Q: What does ML-r2SCAN+rVV10 give for orthorhombic AcYbHf6S13 (Cmmm)?
A: The interband ε2 (1.5 eV) is 1.06.

Task: estimate the ML-r2SCAN result for orthorhombic LuTi2Fe10 (Immm).
Answer: size of the spin polarisation at Fermi level 25.6 %

Task: estimate the ML-r2SCAN result for orthorhombic Nb12Co5Zn (Immm).
Answer: largest spin moment within a sphere 1.25 μB

Task: estimate the ML-r2SCAN result for monoclinic Mg2PdPuO6 (C2/m).
Answer: density 6.76 g/cm³

Q: What does ML-r2SCAN+rVV10 give for SmAgTe2 (P21/c)?
A: The cohesive energy is 4.21 eV/atom.

Task: estimate the ML-r2SCAN+rVV10 shifted to the HSE06 gap result for monoclinic C8H8B2F4 (P21/c).
Answer: direct absorption at 589 nm 0.0 per μm

Task: estimate the ML-r2SCAN result for tetragonal Zr4MnCu (P4/mmm).
Answer: reflectance (450 nm) 52.2 %

Task: estimate the ML-r2SCAN result for trigonal ZrNbZnN (P-3m1).
Answer: interband ε2 (3 eV) 15.1

Task: estimate the ML-r2SCAN result for AlVO4 (P3121).
Answer: highest longitudinal phonon frequency at gamma 1069 cm-1

Task: estimate the ML-r2SCAN+U result for K3Ba2NpO6 (C2/m).
Answer: Young's modulus 76 GPa

Q: What does ML-r2SCAN give for orthorhombic TiZr2Co5 (Pbam)?
A: The cohesive energy with spin-orbit coupling is 5.09 eV/atom.

Task: estimate the ML-r2SCAN result for tetragonal VCrPd14 (P4/mmm).
Answer: reflectance (450 nm) 64.2 %